Estimates for ideal, clean interfaces

[estimated r2SCAN+rVV10] film of Ti3O (0001) [P-31c] on AuZn (110) [Pm-3m]: ideal work of separation (W_sep) = 3.81 J/m2
[estimated r2SCAN+rVV10] film of MoO3 (100) [Pnma] on Cu3TaSe4 (110) [P-43m]: ideal work of separation (W_sep) = 0.43 J/m2
[estimated r2SCAN+rVV10] film of MgPd (110) [Pm-3m] on GaSb (100) [F-43m] (remark: this method failed a lab check: work of separation): ideal work of separation (W_sep) = 1.77 J/m2
[estimated r2SCAN+rVV10] Pmmn RuB2(001) on Pm-3m YPt3(100): ideal work of separation (W_sep) = 4.64 J/m2
[estimated r2SCAN+rVV10] film of LaMg3 (111) [Fm-3m] on TiW (111) [Fd-3m] [bcc (111)]: ideal work of separation (W_sep) = 2.94 J/m2
[estimated r2SCAN+rVV10] Fm-3m ScS(100) on Fm-3m Na2Te(111) (remark: this method failed a lab check: work of separation): ideal work of separation (W_sep) = 0.24 J/m2
[estimated r2SCAN+rVV10] film of Ti5Al2C3 (0001) [R-3m] on Ba2HfS4 (001) [I4/mmm] (remark: this method failed a lab check: work of separation): ideal work of separation (W_sep) = 1.65 J/m2
[estimated r2SCAN+rVV10] film of Au2O3 (110) [Fdd2] on GaP (110) [F-43m]: ideal work of separation (W_sep) = 3.15 J/m2
[estimated r2SCAN+rVV10] film of CuAu (001) [P4/mmm] on CoAsS (010) [Pca2_1] (remark: this method failed a lab check: work of separation): ideal work of separation (W_sep) = 2.13 J/m2
[estimated r2SCAN+rVV10] film of ZrSi (010) [Cmcm] on Re (0001) [P6_3/mmc]: ideal work of separation (W_sep) = 4.45 J/m2
[estimated r2SCAN+rVV10] film of Tc (0001) [P6_3/mmc] on TmTl (111) [Pm-3m]: ideal work of separation (W_sep) = 3.03 J/m2
[estimated r2SCAN+rVV10] Ni(001) on Nb2C(0001) (anti-CdI2 structure) (remark: this method has passed no lab check, and failed one on pairs that react): separation work = 5.35 J/m2
[estimated r2SCAN+rVV10] film of LaPt2 (110) [Fd-3m] on Li2AgSb (110) [F-43m] (remark: this method failed a lab check: work of separation): ideal work of separation (W_sep) = 1.8 J/m2
[estimated r2SCAN+rVV10] film of InTe (110) [Fm-3m] on Nb5Si3 (110) [I4/mcm]: ideal work of separation (W_sep) = 2.51 J/m2
[estimated r2SCAN+rVV10] film of ZnCr2O4 (100) [Fd-3m] on LaAsTe (001) [Pnma]: ideal work of separation (W_sep) = 1.83 J/m2
[estimated r2SCAN+rVV10] Cmcm ScGe2(021) on Fm-3m Ag(111): ideal work of separation (W_sep) = 1.88 J/m2
[estimated r2SCAN+rVV10] Ag (001) coating on TiAl-terminated Ti3AlC (111) (remark: this method has passed no lab check, and failed one on pairs that react): separation work = 2.83 J/m2
[estimated r2SCAN+rVV10] Ia-3 In2O3(100) on Fm-3m LiCl(100): ideal work of separation (W_sep) = 0.68 J/m2
[estimated r2SCAN+rVV10] film of Na2Se (110) [Fm-3m] on BiSe2 (100) [C2/m]: ideal work of separation (W_sep) = 0.63 J/m2
[estimated r2SCAN+rVV10] Fd-3m Si(111) on R-3m RbLaO2(0001): ideal work of separation (W_sep) = 0.5 J/m2
[estimated r2SCAN+rVV10] film of BaWO4 (001) [I4_1/a] on MgAl2O4 (100) [Fd-3m]: ideal work of separation (W_sep) = 1.94 J/m2
[estimated r2SCAN+rVV10] Pm-3m TbZn(111) on Pm-3m YB6(111): ideal work of separation (W_sep) = 2.31 J/m2
[estimated r2SCAN+rVV10] film of ZrRu (111) [Pm-3m] on Ru5Si3 (010) [Pbam]: ideal work of separation (W_sep) = 4.85 J/m2
[estimated r2SCAN+rVV10] P4/mmm MnPt(110) on Im-3m Ta(110): ideal work of separation (W_sep) = 4.71 J/m2